Estimated by a model fitted to DFT

3C-SiC [F-43m], In on C's site next to O on C's site / ML-DFT-HSE06 / binding energy (positive if they attract) (In_C(-1) + O_C(+1) → In_C–O_C(0)): 1.4 eV
α-quartz SiO2 [P3221], Ga on Si's site next to Sc on Si's site / surrogate DFT-HSE06 / binding energy (positive if they attract) (Ga_Si(-1) + Sc_Si(0) → Ga_Si–Sc_Si(-1)): 0.66 eV
monoclinic HfO₂, V_O-Coᵢ pair / ML-DFT-HSE06 / binding energy (positive if they attract) (v_O(0) + Co_i(-1) → v_O–Co_i(-1)): 1.25 eV
wurtzite GaN, Be_Ga-Crᵢ pair / estimated DFT-HSE06 / binding energy (positive if they attract) (Be_Ga(-1) + Cr_i(+2) → Be_Ga–Cr_i(+1)): 2.16 eV
InGaZnO₄ (indium gallium zinc oxide) [P2/m, No. 10], Lu substitutional on Ga complexed with an interstitial vanadium atom, alloy in an ordered configuration / ML-predicted DFT-HSE06 (remark: shallow levels aren't counted) / transition level below conduction band (+3/+2): 1.25 eV
monoclinic O₂Zr, Li_Zr-Nᵢ pair / estimated DFT-HSE06 / binding energy (positive if they attract) (Li_Zr(-3) + N_i(+2) → Li_Zr–N_i(-1)): 2.73 eV
zinc-blende TeZn, In hopping between interstitial positions, charge state +3 / ML-DFT-r2SCAN / migration barrier: 1.11 eV
rutile O₂Ti [P4₂/mnm, No. 136], Te_O-Kᵢ pair / ML-DFT-HSE06 (remark: shallow levels aren't counted) / transition level below conduction band (+3/+1): 1.99 eV
cubic BN, Li_B-Sn_B pair / ML-predicted DFT-HSE06 (remark: shallow levels aren't counted) / transition level above valence band (0/-1): 1.42 eV
β-Ga₂O₃, Br–vacancy pair moving on the O sublattice, charge state +3 / surrogate DFT-r2SCAN / migration barrier: 2.07 eV
alpha-Al2O3 [R-3c], Hf on Al's site next to S on O's site / estimated DFT-HSE06 / binding energy (positive if they attract) (Hf_Al(+1) + S_O(+2) → Hf_Al–S_O(+3)): -0.54 eV
ordered zinc-blende Si₀.₅Ge₀.₅, Br hopping between interstitial positions, charge state +3 / ML-predicted DFT-HSE06 / migration barrier: 1.98 eV
HfZrO4 [Pc], Si on Zr's site next to Zn on Zr's site, an ordered alloy / ML-estimated DFT-HSE06 / binding energy (positive if they attract) (Si_Zr(0) + Zn_Zr(-1) → Si_Zr–Zn_Zr(-1)): 0.79 eV
wurtzite OZn [P6₃mc, No. 186], Hf_Zn-In_Zn pair / ML-predicted DFT-HSE06 / binding energy (positive if they attract) (between neutral defects): -0.87 eV
2H-MoS₂ [P6₃/mmc, No. 194], Mg_Mo-W_Mo pair / surrogate DFT-HSE06 (remark: shallow levels aren't counted) / transition level above valence band (0/-1): 0.25 eV
diamond-cubic Si, Pd–vacancy pair moving on the Si sublattice, charge state 0 / ML-estimated DFT-r2SCAN / migration barrier: 1.26 eV